Compound & Symmetry & System & Method & Remark & Result \\
\hline
Si0.65625Ge0.34375/Si0.71875Ge0.21875Sn0.0625 on Si0.75Ge0.25(001) & - & - & ML-HSE06 with spin–orbit coupling & this method failed a lab check & E$_c$(Si$_{0.71875}$Ge$_{0.21875}$Sn$_{0.0625}$) - E$_c$(Si$_{0.65625}$Ge$_{0.34375}$) -0.05 eV \\
InGa$_{15}$As$_{16}$ (0001) & P3m1, No. 156 & from the bulk band edges & ML-HSE & - & ionisation energy 5.10 eV \\
GdAl$_2$In$_2$P$_9$ & I4, No. 79 & - & ML-HSE & - & electronic contribution to the dielectric constant 11.0 \\
β-Al$_{0.5}$In$_{0.25}$Ga$_{1.25}$O$_3$/β-AlGaO$_3$ heterojunction on a (010) β-In$_{0.25}$Ga$_{1.75}$O$_3$ substrate & - & - & an ML model of a dielectric-dependent hybrid with spin–orbit coupling & this method failed a lab check & E$_c$(β-AlGaO$_3$) - E$_c$(β-Al$_{0.5}$In$_{0.25}$Ga$_{1.25}$O$_3$) 0.77 eV \\
Sc$_2$OsC$_2$ (2 1 1) & Pnma, No. 62 & - & ML-r²SCAN+rVV10 & - & E$_{vac}$ − E$_F$ 3.66 eV \\
B2 DyCd & - & - & ML-r²SCAN & - & unscreened plasma frequency 4.42 eV \\
TiTe$_2$/ML TiS$_3$ contact & - & - & ML-r²SCAN+rVV10 with HSE06 band edges & this method failed a lab check & φ$_{Bn}$ 0.41 eV \\
Mg$_4$HgGe$_2$Sb$_4$P$_2$ & P4$_2$/mnm, No. 136 & Hg/Mg site exchange, charge: 0 & ML-r²SCAN+rVV10 & - & antisite pair formation energy (nearby sites) 0.13 eV \\
GeSb4S7 & P21/m & Pm on Sb's site, in the growth that favours it most & ML-r²SCAN+rVV10 with HSE06 band edges & further charges may be stable & formation energy with the Fermi level at midgap 0.42 eV \\
interface between YTe and ZnO(000$\bar{1}$) & - & - & ML-r²SCAN & - & interfacial energy γ -3.11 J m⁻² \\
Li$_4$Po$_2$S$_3$O$_3$ & P2$_1$/c, No. 14 & - & ML-r²SCAN & - & hole effective mass 0.93 m_e \\
Fm-3m ZrO2(110) on Pm-3m CsPbCl3(100) & - & - & ML-r²SCAN+rVV10 with HSE06 band edges & - & E$_v$(ZrO$_2$) - E$_v$(CsPbCl$_3$) -2.51 eV \\
Hf & Im-3m & dilute Ge solute & ML-r²SCAN & - & dissolution energy from the elemental solute -0.67 eV \\
In$_8$SbAs$_7$ & F$\bar{4}$3m, No. 216 & interstitial In diffusion, path: the easiest & ML-r²SCAN+rVV10 on a learned potential's paths & - & migration barrier 0.66 eV \\
Rb2MgWO2(AsO4)2 & P1 & (101) surface & ML-r²SCAN & - & surface formation energy 0.42 J m⁻² \\
SrCa$_2$WN$_4$ & P312, No. 149 & - & ML-r²SCAN & - & isotopically pure average lattice thermal conductivity at 300 K (r2SCAN, BTE) 3.5 W/mK \\
Sr6TeO6F6 & P212121 & - & ML-r²SCAN & - & ε$_∞$ (r2SCAN) 2.74 \\
O3-potassium chromite & - & T = 300 K & ML-r²SCAN & - & lattice thermal conductivity without isotope scattering 22.8 W/mK \\
a-Sn$_{15}$Ge$_{36}$As$_{12}$Sb$_{37}$ (at.%) & - & - & ML-r²SCAN+D3 & a learned potential made the glass & formation energy E$_f$ -0.07 eV/atom \\
RhZr$_2$Te$_4$ (3 1 $\bar{2}$) & C2/m, No. 12 & - & ML-r²SCAN+rVV10 & - & E$_{vac}$ − E$_F$ 4.43 eV \\
a-La$_{0.6}$Si$_{0.4}$O$_{1.46}$N$_{0.16}$/4H-SiC heterojunction & - & - & ML-r²SCAN with hybrid band edges & a learned potential made the glass; this method failed a lab check & CBO (La$_{0.6}$Si$_{0.4}$O$_{1.46}$N$_{0.16}$ relative to 4H-SiC) 1.36 eV \\
Sc$_9$Al$_4$ (1 0 1) & I4/mmm, No. 139 & - & an ML model of the study of adsorption in HSE06 (starting from r²SCAN+rVV10's structures) & - & DFT-HSE06 adsorption energy of atomic sulfur -3.88 eV \\
Zn$_3$GaCuPt & Cmmm, No. 65 & - & ML-r²SCAN & - & incompressibility 129 GPa \\
indium (In) & I4/mmm, No. 139 & isolated Pt impurity & ML-r²SCAN & - & dissolution energy from the elemental solute -0.41 eV \\
AlPd$_2$O$_4$ (1 1 2) & I4$_1$/a, No. 88 & - & ML-r²SCAN & - & E$_{vac}$ − E$_F$ 5.91 eV \\
amorphous Si63Ba31Al6 oxide & - & - & ML-r²SCAN & a learned potential made the glass & ε(0) 8.1 \\
Ca3GaN3 & P21/c & (201) surface & an ML model of the study of adsorption in HSE06 (starting from r²SCAN+rVV10's structures) & - & DFT-HSE06 adsorption energy of atomic sulfur -1.83 eV \\
a-Al$_2$O$_3$ with a largely disordered LuTi metal gate, with 2 O/nm² at the interface & - & - & ML-r²SCAN & a learned potential made the glass & work of adhesion W$_{ad}$ for rigid separation 4.36 J m⁻² \\
HfMnZn$_2$ (0 1 1) & Pnn2, No. 34 & - & ML-r²SCAN & - & E$_{vac}$ − E$_F$ 4.11 eV \\
Sc$_4$Mn$_3$Fe$_2$Cu$_6$Ge$_6$ & Ibam, No. 72 & - & ML-r²SCAN & - & incompressibility 113 GPa \\
BaTi0.75Ge0.25O3/CaSnO3 on LaAl0.5Ga0.5O3(001) & - & - & an ML model of a dielectric-dependent hybrid with spin–orbit coupling & this method failed a lab check & E$_v$(BaTi$_{0.75}$Ge$_{0.25}$O$_3$) - E$_v$(CaSnO$_3$) 1.01 eV \\
Ti4Cu4Hg & P4/nmm & (211) surface & ML-r²SCAN & - & surface formation energy 1.81 J m⁻² \\